Estimated by a model fitted to DFT

crystal; symmetry; case; theory; result
monoclinic gallia; -; copper interstitial adjacent to strontium on the gallium site; estimated DFT-HSE06; E_b for Sr_Ga× + Cuᵢ•• → (Sr_Ga–Cuᵢ)•• (energy cost of separating the pair) 0.45 eV
alpha-quartz silicon dioxide; -; zirconium on the silicon site adjacent to strontium on the silicon site; ML-predicted DFT-HSE06; E_b for neutral defects (energy cost of separating the pair) 1.13 eV
m-hafnium dioxide; -; chromium interstitial adjacent to beryllium on the hafnium site; ML-predicted DFT-HSE06; E_b for neutral defects (energy cost of separating the pair) 6.46 eV
zinc-blende Si₀.₅Ge₀.₅; -; phosphorus on the silicon site adjacent to aluminum on the germanium site, ordered alloy phase; ML-predicted DFT-HSE06; E_b for neutral defects (energy cost of separating the pair) 1.78 eV
alpha-Al2O3; R-3c; C on O's site next to S on O's site; ML-predicted DFT-HSE06; E_b for Fermi energy at the valence band edge (energy cost of separating the pair) -2.82 eV
zinc-blende GaSb; F-43m; Sc on Ga's site next to interstitial C; ML-DFT-HSE06; E_b for Sc_Ga× + Cᵢ′′ → (Sc_Ga–Cᵢ)′′ (energy cost of separating the pair) 0.34 eV
4H-carborundum; -; nitrogen on the silicon site adjacent to boron on the carbon site; surrogate DFT-HSE06; E_b for Fermi energy at the conduction band edge (energy cost of separating the pair) 0.74 eV
cubic Y2O3; Ia-3; Mo on Y's site next to interstitial Ni; ML-DFT-HSE06; E_b for Mo_Y′′ + Niᵢ′ → (Mo_Y–Niᵢ)′′′ (energy cost of separating the pair) 1.02 eV
indium gallium zinc oxide (InGaZnO₄); No. 10; tungsten on the indium site adjacent to niobium on the gallium site, ordered alloy phase; ML-predicted DFT-HSE06; E_b for Fermi energy at mid-gap (energy cost of separating the pair) -1.36 eV
zircon-type hafnium orthosilicate; -; zinc on the hafnium site adjacent to tantalum on the silicon site; ML-predicted DFT-HSE06; E_b for Ta_Si• + Zn_Hf′′ → (Ta_Si–Zn_Hf)′ (energy cost of separating the pair) 1.25 eV
bixbyite indium sesquioxide; No. 206; lithium on the indium site adjacent to carbon on the oxygen site; ML-estimated DFT-HSE06; E_b for C_O•••• + Li_In′′ → (C_O–Li_In)•• (energy cost of separating the pair) 4.18 eV
aluminium nitride (AlN); -; molybdenum on the aluminum site adjacent to arsenic on the nitrogen site; estimated DFT-HSE06; E_b for As_N× + Mo_Al′′ → (As_N–Mo_Al)′′ (energy cost of separating the pair) 1.1 eV
ordered Hf₀.₅Zr₀.₅O₂; No. 7; hydrogen interstitial adjacent to silver on the hafnium site, ordered alloy phase; ML-estimated DFT-HSE06; E_b for Ag_Hf• + Hᵢ• → (Ag_Hf–Hᵢ)•• (energy cost of separating the pair) 0.31 eV
h-boron nitride; No. 194; tungsten on the boron site adjacent to a nitrogen-on-boron antisite; estimated DFT-HSE06; E_b for Fermi energy at mid-gap (energy cost of separating the pair) 1.14 eV
elemental silicon (Si); -; nickel interstitial adjacent to the chromium interstitial; ML-predicted DFT-HSE06; E_b for Crᵢ× + Niᵢ× → (Crᵢ–Niᵢ)× (energy cost of separating the pair) 0.3 eV
monoclinic ZrO2; P21/c; Al on Zr's site next to interstitial Ni; ML-estimated DFT-HSE06; E_b for Al_Zr′ + Niᵢ•• → (Al_Zr–Niᵢ)• (energy cost of separating the pair) 1.35 eV
gallium(III) nitride (GaN); -; copper interstitial adjacent to silicon on the gallium site; ML-estimated DFT-HSE06; E_b for Si_Ga• + Cuᵢ• → (Si_Ga–Cuᵢ)•• (energy cost of separating the pair) -0.38 eV
β-Si3N4; P63/m; Lu on Si's site next to interstitial K; surrogate DFT-HSE06; E_b for Lu_Si× + Kᵢ• → (Lu_Si–Kᵢ)• (energy cost of separating the pair) 0.52 eV
aluminium arsenide (AlAs); -; tantalum on the aluminum site adjacent to iron on the aluminum site; ML-estimated DFT-HSE06; E_b for Fermi energy at mid-gap (energy cost of separating the pair) 0.67 eV
magnesia (MgO); -; lithium interstitial adjacent to fluorine on the oxygen site; surrogate DFT-HSE06; E_b for F_O• + Liᵢ• + 2 e⁻ → (F_O–Liᵢ)× (energy cost of separating the pair) 0.33 eV
rhombohedral LaAlO3; R-3c; vacancy of La next to interstitial Cu; ML-DFT-HSE06; E_b for Vac_La′′ + Cuᵢ•• → (Vac_La–Cuᵢ)× (energy cost of separating the pair) 3.25 eV
c-boron monoarsenide; -; zirconium on the boron site adjacent to iron on the boron site; ML-estimated DFT-HSE06; E_b for neutral defects (energy cost of separating the pair) 2.38 eV
2H-WSe2; P63/mmc; Al on W's site next to Zr on W's site; ML-DFT-HSE06; E_b for Al_W× + Zr_W× → (Al_W–Zr_W)× (energy cost of separating the pair) 0.47 eV
rutile stannic oxide; No. 136; nitrogen interstitial adjacent to beryllium on the tin site; ML-DFT-HSE06; E_b for Be_Sn′ + Nᵢ• → (Be_Sn–Nᵢ)× (energy cost of separating the pair) 3.16 eV